Output of a DFT surrogate for materials that may not exist (not simulated directly):

an ML model of the study of a defect (r2SCAN, against HSE06's band edges) run on scandium aluminate (ScAlO3) in R3c, gallium at an interstitial site (remark: further charges may be stable) finished: defect formation energy (DFE) with EF at the center of the band gap, under defect-favoring growth conditions = 3.37 eV
ML-r2SCAN run on Mg5VCoB3C in Cm finished: predicted band gap = 0.00 eV
ML-r2SCAN+rVV10 run on BaAgCuGeS4 in C2, temperature: 300 finished: r2SCAN-BTE orientationally averaged lattice thermal conductivity at room temperature in the isotopically pure limit = 0.98 W m-1 K-1
an ML model of a dielectric-dependent hybrid+SOC run on interface of LaScO3 with Ca0.5Pb0.5Hf0.75Ti0.25O3 on LaScO3(001) (remark: this method failed a lab check) finished: band offset VBM(LaScO3) − VBM(Ca0.5Pb0.5Hf0.75Ti0.25O3) = -1.10 eV